Learned estimates of DFT results for real and hypothetical materials (not simulated directly).

With ML-r2SCAN+rVV10, we obtain for YGa2S4 (space group R-3m, No. 166) a unscreened plasma energy of free electrons of 2.60 eV.

Calculations on Sn6OS (space group P-31c) with ML-DFT-r2SCAN yield a unscreened plasma energy of free electrons of 1.91 eV.

With ML-r2SCAN+rVV10, we obtain for LiY8Te4Se4 (space group Pm) a unscreened plasma energy of free electrons of 2.37 eV.

With ML-DFT-r2SCAN, we obtain for Ti3Co2Ir (space group P4/mmm) a unscreened plasma energy of free electrons of 3.67 eV.

Calculations on IrSc2Sb6 (space group P-31m, No. 162) with ML-DFT-r2SCAN yield a unscreened plasma energy of free electrons of 3.22 eV.

Calculations on MgPt6Al5 (space group Immm, No. 71) with ML-DFT-r2SCAN yield a unscreened plasma energy of free electrons of 7.02 eV.

Calculations on Pd6BeSb2 (space group P-62m, No. 189) with ML-DFT-r2SCAN yield a unscreened plasma energy of free electrons of 4.36 eV.

With ML-DFT-r2SCAN, we obtain for CaZnGaGe (space group R-3m, No. 166) a unscreened plasma energy of free electrons of 2.97 eV.

With ML-DFT-r2SCAN, we obtain for Si6NiGa2 (space group P-62m, No. 189) a unscreened plasma energy of free electrons of 4.97 eV.

With ML-DFT-r2SCAN, we obtain for Ti5InSb2 (space group I4/mcm) a unscreened plasma energy of free electrons of 2.26 eV.

With ML-r2SCAN+rVV10, we obtain for Mo2PtSe2S4 (space group C2/m) a unscreened plasma energy of free electrons of 1.63 eV.

With ML-DFT-r2SCAN, we obtain for Pd4Au3Co (space group I4/mmm, No. 139) a unscreened plasma energy of free electrons of 5.38 eV.

Calculations on Ca7Ga17Sn5Pd14 (space group P4222, No. 93) with ML-DFT-r2SCAN yield a unscreened plasma energy of free electrons of 3.93 eV.

With ML-DFT-r2SCAN, we obtain for SrTaGa2 (space group P4/mmm, No. 123) a unscreened plasma energy of free electrons of 4.36 eV.

With ML-DFT-r2SCAN, we obtain for W5Cr (space group Cmmm, No. 65) a unscreened plasma energy of free electrons of 5.92 eV.

With ML-DFT-r2SCAN, we obtain for Ag7Bi2B2Pd6 (space group P-1, No. 2) a unscreened plasma energy of free electrons of 3.93 eV.